amorphous Si46La32Ti22 oxynitride with 20% N was studied in ML-r²SCAN (remark: a learned potential made the glass), where its formation energy E_f equals -2.8 eV per atom.